Machine-learning estimates for materials that may not exist

Q: What does an ML model of a dielectric-dependent hybrid + SOC give for the YxBi1−xInO3 (x = 0.5)–KNbO3 heterointerface, (001) orientation, at the in-plane lattice constant of SrZr0.25Ti0.75O3 (remark: this method failed a lab check)?
A: The band offset VBM(first layer) − VBM(second layer) is 0.77 eV.

Task: estimate the ML-DFT-r2SCAN result for a-Al2O3 with a crystalline Ti3TaN4 overlayer (remark: a learned potential made the glass; this method failed a lab check).
Answer: effective work function 3.32 eV

Q: What does ML-r²SCAN+rVV10 give for Li3Sr2CuBi4 (P-4m2)?
A: The ΔHf is -0.66 eV/atom.

Task: estimate the ML-r²SCAN+U, with HSE06's ε∞ result for MnVBiO6 (P1).
Answer: static k value 36.5

Task: estimate the ML-DFT-r2SCAN result for C3H3N5O4 (P21/c).
Answer: static k value 4.61

Task: estimate the ML-DFT-r2SCAN result for TaSi2Ni6Ge3 (Amm2).
Answer: Drude plasma frequency 3.25 eV

Q: What does ML-r²SCAN+rVV10 with HSE06 band edges give for a Cd (10-10) contact to ZrNCl monolayer (remark: this method failed a lab check)?
A: The electron Schottky barrier is 0.16 eV.

Task: estimate the ML-r²SCAN+rVV10 result for the (0001) surface of FeAl2O4 (P-3m1).
Answer: ionization energy 3.55 eV

Task: estimate the ML-DFT-r2SCAN result for Ge (100) contacted by Hf3Si2.
Answer: specific interface energy γi 0.77 J m⁻²

Task: estimate the ML-r²SCAN+rVV10 result for SrCa2O3 (Immm).
Answer: ΔHf -3.15 eV/atom

Q: What does an ML model of a learned potential give for amorphous Ge29Si11As7Pt33S20?
A: The ρ_mass is 4.80 g/cc.

Task: estimate the ML-r²SCAN+rVV10 result for a (20-25) slab of β1-Mg3In.
Answer: surface energy σ 0.74 J m⁻²

Q: What does ML-DFT-r2SCAN give for Ti3Pd5 on InAs(110)?
A: The specific interface energy γi is 0.31 J m⁻².

Task: estimate the ML-DFT-r2SCAN result for a (110) slab of Cd2PbSiP4 (I-4).
Answer: ionization energy 5.24 eV

Task: estimate the ML-DFT-r2SCAN result for the (11-20) surface of Li4Zn3Se5 (R3m).
Answer: ionization energy 5.60 eV

Q: What does ML-DFT-HSE06 give for CsFeW2O8 (P-3m1)?
A: The ion-clamped dielectric constant is 3.06.

Q: What does ML-r²SCAN+rVV10 give for a bilayer of GeSeTe (remark: this method failed a lab check)?
A: The work of adhesion is 0.286 J m⁻².

Task: estimate the ML-DFT-HSE06 result for I on the S site (IS) in tetragonal indium(III) sulfide (remark: further charges may be stable).
Answer: charge-state transition level (+/0) referenced to the VBM 1.88 eV

Task: estimate the ML-DFT-r2SCAN result for O-doped Ag at 900 K.
Answer: intergranular segregation free energy -0.32 eV

Task: estimate the ML-r²SCAN+U result for SrNiTeN6 (P312).
Answer: shear modulus 33.6 GPa

Task: estimate the ML-r²SCAN+rVV10 result for UOCl (P4/nmm).
Answer: hole effective mass mh* 10.8 m₀

Task: estimate the ML-DFT-r2SCAN result for PtSi2As4 (R-3m).
Answer: estimated bandgap energy 0.00 eV

Task: estimate the ML-HSEsol result for CaGeSi12N12H9 (P1).
Answer: ΔHf -0.81 eV/atom

Task: estimate the ML-DFT-r2SCAN result for amorphous Zr-Mn-Ba (40 at.% Mn and 18 at.% Ba, balance Zr) (remark: a learned potential made the glass).
Answer: energy of formation from the elements 0.18 eV/atom